Estimates for ideal, clean interfaces

At the surrogate r2SCAN+rVV10 level, fcc Th(110)/fcc Al(110) shows a work of separation of 2.53 J/m².
According to surrogate r2SCAN+rVV10, cubic FeNi3(100)/tetragonal CuInS2(103) (remark: this method failed a lab check: work of separation) has a work of separation of 2.68 J/m².
At the surrogate r2SCAN+rVV10 level, P-31c Ti3O(0001) on P6/mmm TaB2(10-11) shows a work of separation of 4.39 J/m².
According to surrogate r2SCAN+rVV10, hexagonal LaCu2(10-11)/rhombohedral RbTbSe2(0001) (remark: this method failed a lab check: work of separation) has a work of separation of 0.42 J/m².
At the surrogate r2SCAN+rVV10 level, Pt3Sn(111) on rock salt-structured NbC(110) (remark: this method has passed no lab check, and failed one on pairs that react) shows a work of separation of 3.83 J/m².
According to surrogate r2SCAN+rVV10, tetragonal PbClF(001)/orthorhombic OsP2(101) has a work of separation of 0.78 J/m².
According to surrogate r2SCAN+rVV10, Ba(110) on SrMoO3(110) (cubic perovskite structure) (remark: this method has passed no lab check, and failed one on pairs that react) has a work of separation of 1.45 J/m².
At the surrogate r2SCAN+rVV10 level, pyrochlore Gd2Sn2O7(110)/zinc-blende AlSb(110) shows a work of separation of 0.94 J/m².
At the surrogate r2SCAN+rVV10 level, P63/mcm Sc5Si3(0001) on Fm-3m CaO(100) (remark: this method failed a lab check: work of separation) shows a work of separation of 1.29 J/m².
According to surrogate r2SCAN+rVV10, orthorhombic HfSi(001)/tetragonal La2Pd2O5(100) (remark: this method failed a lab check: work of separation) has a work of separation of 1.99 J/m².
At the surrogate r2SCAN+rVV10 level, hexagonal Co(10-10)/rhombohedral BaNiF6(11-20) (remark: this method failed a lab check: work of separation) shows a work of separation of 1.76 J/m².
At the surrogate r2SCAN+rVV10 level, Pm-3m Ni3Si(100) on P42/mnm Bi2MgO6(100) (remark: this method failed a lab check: work of separation) shows a work of separation of 4.03 J/m².
According to surrogate r2SCAN+rVV10, monoclinic MoO2(010)/TiO2(100) [P42/mnm] (remark: this method failed a lab check: work of separation) has a work of separation of 1.98 J/m².
At the surrogate r2SCAN+rVV10 level, fcc Ag(110)/β-Ba2TiO4(010) (remark: this method failed a lab check: work of separation) shows a work of separation of 0.61 J/m².
At the surrogate r2SCAN+rVV10 level, trigonal Sb2Te(0001)/cubic YIr2(100) shows a work of separation of 2 J/m².
At the surrogate r2SCAN+rVV10 level, cubic Ir(110)/cubic AgBr(110) (remark: this method failed a lab check: work of separation) shows a work of separation of 1.83 J/m².
According to surrogate r2SCAN+rVV10, tetragonal TaO2(100)/olivine-type BeAl2O4(101) (remark: this method failed a lab check: work of separation) has a work of separation of 2.32 J/m².
At the surrogate r2SCAN+rVV10 level, hexagonal Re(0001)/orthorhombic NdGaO3(110) (remark: this method failed a lab check: work of separation) shows a work of separation of 1.76 J/m².
According to surrogate r2SCAN+rVV10, bcc Ta(110)/α-Ti2Se(110) has a work of separation of 3.57 J/m².
According to surrogate r2SCAN+rVV10, tetragonal MoSi2(110)/cubic PtSn2(111) has a work of separation of 1.86 J/m².
At the surrogate r2SCAN+rVV10 level, hexagonal CuScO2(11-20)/cubic SrTiO3(110) shows a work of separation of 1.47 J/m².
According to surrogate r2SCAN+rVV10, monoclinic TaS3(10-2)/hexagonal PtSn(10-11) has a work of separation of 0.89 J/m².
According to surrogate r2SCAN+rVV10, pyrochlore Ca2Ta2O7(110)/antiperovskite Sr3BiN(110) has a work of separation of 0.98 J/m².
According to surrogate r2SCAN+rVV10, Fm-3m ZrN(100) on Pm-3m MgPd(111) has a work of separation of 2.16 J/m².